Approximate values from a learned model for real and hypothetical materials.

Compound & Method & Remark & Valence band offset ΔEv (positive if lower in the second layer) [eV] \\
\hline
Hg0.5625Cd0.4375Te/Zn0.25Mg0.75Se0.0625Te0.9375 on CdTe(001) & ML-HSE06 with spin–orbit coupling & this method failed a lab check & 0.71 \\
Zn0.4375Cd0.5625Se/indium phosphide heterojunction, coherently strained to (001)-oriented InP & ML-HSE06 with spin–orbit coupling & this method failed a lab check & -0.35 \\
In0.625Al0.25Ga0.125As/aluminum arsenide heterojunction, coherently strained to (001)-oriented InP & ML-HSE06 with spin–orbit coupling & this method failed a lab check & 0.28 \\
In0.25Ga0.75As0.6875Sb0.3125/Cd0.875Mg0.125S0.8125Te0.1875 heterojunction, coherently strained to (001)-oriented Zn0.875Cd0.125Se & ML-HSE06 with spin–orbit coupling & this method failed a lab check & 1.30 \\
GaP/Si0.25Ge0.75 on Si(001) & ML-HSE06 with spin–orbit coupling & this method failed a lab check & -0.91 \\
In0.5625Al0.4375P/GaAs0.3125P0.6875 heterojunction, coherently strained to (001)-oriented GaAs & ML-HSE06 with spin–orbit coupling & this method failed a lab check & -0.51 \\
In0.125Al0.875As0.5625Sb0.4375/Cd0.8125Mg0.1875Se heterojunction, coherently strained to (110)-oriented CdSe0.5Te0.5 & ML-HSE06 with spin–orbit coupling & this method failed a lab check & 1.11 \\
In0.1875Ga0.8125As0.6875Sb0.3125/AlAs0.8125Sb0.1875 heterojunction, coherently strained to (001)-oriented In0.375Al0.625As & ML-HSE06 with spin–orbit coupling & this method failed a lab check & 0.63 \\
Al0.875Ga0.125As/GaAs0.125P0.875 heterojunction, coherently strained to (001)-oriented In0.125Ga0.875As & ML-HSE06 with spin–orbit coupling & this method failed a lab check & -0.31 \\
In0.5Al0.4375Ga0.0625P/AlP on GaAs(001) & ML-HSE06 with spin–orbit coupling & this method failed a lab check & 0.16 \\
In0.25Ga0.75Sb/In0.625Ga0.375As0.75Sb0.25 heterojunction, coherently strained to (110)-oriented In0.1875Ga0.8125As & ML-HSE06 with spin–orbit coupling & this method failed a lab check & 0.61 \\
In0.5625Al0.4375As/gallium phosphide heterojunction, coherently strained to (001)-oriented AlAs0.25Sb0.75 & ML-HSE06 with spin–orbit coupling & this method failed a lab check & -0.25 \\
In0.25Al0.75As0.5625P0.4375/Al0.0625Ga0.9375As0.375P0.625 heterojunction, coherently strained to (001)-oriented GaP & ML-HSE06 with spin–orbit coupling & this method failed a lab check & -0.16 \\
In0.3125Ga0.6875As0.375P0.625/Al0.25Ga0.75As0.5625Sb0.4375 heterojunction, coherently strained to (001)-oriented AlP & ML-HSE06 with spin–orbit coupling & this method failed a lab check & -0.77 \\
Al0.125Ga0.875As0.5625Sb0.4375/In0.875Al0.125P heterojunction, coherently strained to (001)-oriented GaAs0.25Sb0.75 & ML-HSE06 with spin–orbit coupling & this method failed a lab check & 0.71 \\
In0.25Al0.75As/In0.875Al0.125As0.1875P0.8125 heterojunction, coherently strained to (110)-oriented InP & ML-HSE06 with spin–orbit coupling & this method failed a lab check & 0.10 \\
In0.375Ga0.625As0.5Sb0.5/Hg0.3125Mg0.6875Se0.1875Te0.8125 on GaSb(001) & ML-HSE06 with spin–orbit coupling & this method failed a lab check & 0.69 \\
CdS0.6875Te0.3125/InP0.75Sb0.25 heterojunction, coherently strained to (001)-oriented InP & ML-HSE06 with spin–orbit coupling & this method failed a lab check & -0.61 \\
ZnS0.375Se0.625/In0.0625Al0.8125Ga0.125As0.1875P0.8125 heterojunction, coherently strained to (001)-oriented Si0.25Ge0.75 & ML-HSE06 with spin–orbit coupling & this method failed a lab check & -0.39 \\
Al0.4375Ga0.5625N/In0.125Al0.375Ga0.5N heterojunction, coherently strained to (10−10)-oriented Al0.625Ga0.375N & ML-HSE06 with spin–orbit coupling & this method failed a lab check & -0.29 \\
In0.375Ga0.625As0.3125P0.6875/Al0.125Ga0.875As0.8125Sb0.1875 heterojunction, coherently strained to (001)-oriented GaSb & ML-HSE06 with spin–orbit coupling & this method failed a lab check & -0.25 \\
In0.375Ga0.625As/AlAs0.75Sb0.25 heterojunction, coherently strained to (001)-oriented In0.25Ga0.75As & ML-HSE06 with spin–orbit coupling & this method failed a lab check & 0.23 \\
In0.0625Al0.125Ga0.8125N/Al0.625Ga0.375N heterojunction, coherently strained to (10−10)-oriented GaN & ML-HSE06 with spin–orbit coupling & this method failed a lab check & 0.32 \\
Al0.5Ga0.5Sb/AlAs0.1875Sb0.8125 on InAs0.875P0.125(001) & ML-HSE06 with spin–orbit coupling & this method failed a lab check & 0.36 \\
In0.25Ga0.75As0.75Sb0.25/In0.6875Ga0.3125As heterojunction, coherently strained to (001)-oriented GaSb & ML-HSE06 with spin–orbit coupling & this method failed a lab check & 0.26 \\
Al0.875Ga0.125P0.75Sb0.25/GaAs0.5625P0.4375 heterojunction, coherently strained to (001)-oriented AlAs0.8125Sb0.1875 & ML-HSE06 with spin–orbit coupling & this method failed a lab check & -0.23 \\
cadmium selenide/GaAs0.875Sb0.125 heterojunction, coherently strained to (110)-oriented GaP0.3125Sb0.6875 & ML-HSE06 with spin–orbit coupling & this method failed a lab check & -0.92 \\
indium antimonide/In0.9375Ga0.0625P heterojunction, coherently strained to (001)-oriented AlP0.5625Sb0.4375 & ML-HSE06 with spin–orbit coupling & this method failed a lab check & 1.63 \\
In0.3125Al0.6875Sb/In0.625Al0.1875Ga0.1875As0.75Sb0.25 heterojunction, coherently strained to (001)-oriented In0.125Al0.875Sb & ML-HSE06 with spin–orbit coupling & this method failed a lab check & 0.08 \\
GaAs0.375P0.625/In0.25Al0.75As heterojunction, coherently strained to (110)-oriented InP & ML-HSE06 with spin–orbit coupling & this method failed a lab check & 0.32 \\
In0.5Ga0.5Sb/aluminum antimonide heterojunction, coherently strained to (001)-oriented InAs0.5Sb0.5 & ML-HSE06 with spin–orbit coupling & this method failed a lab check & 0.39 \\
Al0.0625Ga0.9375As0.5625Sb0.4375/In0.4375Ga0.5625As0.5625P0.4375 heterojunction, coherently strained to (001)-oriented InP & ML-HSE06 with spin–orbit coupling & this method failed a lab check & 0.40 \\